Machine-learning estimates for materials that may not exist:

At the ML-r2SCAN+U level, SrCrW2N2O5 (P1) shows a magnetisation of 0.004 T.